Ta5B6 (010) on a NiSi (001) substrate by ML-r²SCAN+rVV10 => ΔΦ (Ta5B6 relative to NiSi) 0.76 eV
YNi6Pt2Ag3 (P4mm) by ML-r2SCAN meta-GGA => energy of cohesion 4.43 eV atom⁻¹
Ca-Zn-Ag compound Ca5Zn2Ag (I4/mcm, no. 140) by ML-r2SCAN meta-GGA => real permittivity ε′ at 633 nm -11.3
Mn3PdF8 (manganese palladium fluoride) (R-3, no. 148) by ML-HSE06 hybrid DFT => mass density 4.63 g cm⁻³
chalcopyrite MgGeSb2, Mg_Ge defect, growth conditions most conducive to defect formation by ML-r²SCAN+rVV10 with HSE06 band edges (remark: further charges may be stable) => formation energy at the VBM for charge state 0 1.61 eV
Cs2TiCl6 (Pna21), at 300 K by ML-r²SCAN+rVV10 => heat-capacity-weighted mean anharmonic linewidth relative to frequency (%) 6.04
Mo2Se3S (P-6m2) by ML-r²SCAN+rVV10 => vib. free energy (100 K) 39.5 meV atom⁻¹
Sn3Ge7TeSeS18 (Pna21, no. 33) by ML-r²SCAN+rVV10 and r²SCAN => Fröhlich coupling constant α for electrons 1.25